Machine-learning estimates for materials that may not exist (not first-principles results)

formula; space group; case; functional; remark; result
ScTaO4; Pnc2; interstitial H, in the growth that favours it most; ML-r²SCAN with HSE06 band edges; further charges may be stable; formation energy with the Fermi level at midgap 0.18 eV
Ca3(BO3)2; R-3c, no. 167; chlorine substituting for oxygen, Δμ at the growth limit of lowest defect ΔH_f; ML-r²SCAN with HSE06 band edges; further charges may be stable; formation energy with the Fermi level at midgap 2.44 eV
ZnS; P63mc, no. 186; chlorine substituting for sulfur, Δμ at the growth limit of lowest defect ΔH_f; ML-r²SCAN with HSE06 band edges; further charges may be stable; formation energy with the Fermi level at midgap 0.22 eV
phenakite-type Be2GeO4; -; hydrogen substituting for oxygen, Δμ at the growth limit of lowest defect ΔH_f; ML-r²SCAN with HSE06 band edges; further charges may be stable; formation energy with the Fermi level at midgap 1.58 eV
Ge3Se4; P21/c, no. 14; chromium substituting for germanium, Δμ at the growth limit of lowest defect ΔH_f; ML-r²SCAN+rVV10 with HSE06 band edges; further charges may be stable; formation energy with the Fermi level at midgap 0.75 eV
La2Zr3P4H6O18; P-3, no. 147; sulfur substituting for oxygen, Δμ at the growth limit of lowest defect ΔH_f; ML-r²SCAN with HSE06 band edges; further charges may be stable; formation energy with the Fermi level at midgap 1.29 eV
SiS2; Ibam, no. 72; hydrogen interstitial, Δμ at the growth limit of lowest defect ΔH_f; ML-r²SCAN+rVV10 with HSE06 band edges; further charges may be stable; formation energy with the Fermi level at midgap 2.14 eV
YAl3C3; Pnma, no. 62; carbon vacancy, Δμ at the growth limit of lowest defect ΔH_f; ML-r²SCAN with HSE06 band edges; further charges may be stable; formation energy with the Fermi level at midgap 0.37 eV
CaMg3(CO3)4; R32, no. 155; lanthanum substituting for calcium, Δμ at the growth limit of lowest defect ΔH_f; ML-r²SCAN with HSE06 band edges; further charges may be stable; formation energy with the Fermi level at midgap 0.55 eV
Sr3Al2P4; C2/c, no. 15; phosphorus vacancy, Δμ at the growth limit of lowest defect ΔH_f; ML-r²SCAN with HSE06 band edges; further charges may be stable; formation energy with the Fermi level at midgap 1.25 eV
Ba2B4Se13; P21/c, no. 14; bromine substituting for selenium, Δμ at the growth limit of lowest defect ΔH_f; ML-r²SCAN with HSE06 band edges; further charges may be stable; formation energy with the Fermi level at midgap 1.18 eV
Mg2SnSiAs4; I-4, no. 82; chromium substituting for tin, Δμ at the growth limit of lowest defect ΔH_f; ML-r²SCAN+rVV10 with HSE06 band edges; further charges may be stable; formation energy with the Fermi level at midgap 1.52 eV
Ba2GaNbO6; Fm-3m, no. 225; zirconium substituting for niobium, Δμ at the growth limit of lowest defect ΔH_f; ML-r²SCAN with HSE06 band edges; further charges may be stable; formation energy with the Fermi level at midgap -0.79 eV
Be2AsBr; I-42d, no. 122; cobalt substituting for arsenic; an ML model of the study of a defect (r²SCAN+rVV10, against HSE06's band edges, with one trapped carrier's self-interaction removed); further charges may be stable; defect formation energy at mid-gap under the most favorable growth conditions 2.56 eV
Si; Fd-3m; interstitial Cu, in the growth that favours it most; ML-r²SCAN with HSE06 band edges; further charges may be stable; formation energy with the Fermi level at midgap 1.44 eV
Y3O4Br; Cmcm, no. 63; tellurium substituting for oxygen, Δμ at the growth limit of lowest defect ΔH_f; ML-r²SCAN with HSE06 band edges; further charges may be stable; formation energy with the Fermi level at midgap 2.22 eV